Machine-learning estimates, not calculations

crystal  theory  remark  work of separation [J/m²]
tetragonal PbTiO3(210) covered by SnS2(0001)  ML-predicted r2SCAN+rVV10  -  0.3
R-3m PdCoO2(01-12) on R-3 CaPdF6(10-11)  ML-predicted r2SCAN+rVV10  this method failed a lab check: work of separation  1.4
Fe(100) covered by Nb2C(100)  ML-predicted r2SCAN+rVV10  -  3.6
CuAu(101) coating on Ta-terminated TaN(10−12) (tungsten carbide structure)  ML-predicted r2SCAN+rVV10  this method has passed no lab check, and failed one on pairs that react  3.6
hexagonal NbN(10-11) covered by PtTe(0001)  ML-predicted r2SCAN+rVV10  -  2.1
Al(110) covered by AuSn4(001)  ML-predicted r2SCAN+rVV10  -  1.2
CaZn2P2(0001) covered by TaSe3(001)  ML-predicted r2SCAN+rVV10  this method failed a lab check: work of separation  0.5
Fd-3m YRh2(111) on P63/mmc ZrNi3(0001)  ML-predicted r2SCAN+rVV10  -  3.9